Neural-network predictions (not first-principles results):

Within ML-r2SCAN, In and Te on each other's sites in Y5In2Te2 (Cmce) (charge: 0) is found to have a ΔE for site exchange of a nearby atom pair of 0.8 eV.
Within ML-r2SCAN, quasi-harmonic to first order, Hf2ClC (P63/mmc) is found to have a r2SCAN-calculated average linear thermal expansivity at T = 300 K of 9 ppm/°C.
Nb7V2O10 (P-6) was studied in ML-r2SCAN+U, where its plasma frequency ω_p equals 1.6 eV.
Within ML-r2SCAN+U, Sr5V3O12F (P21) is found to have a m_e* of 18 m_0.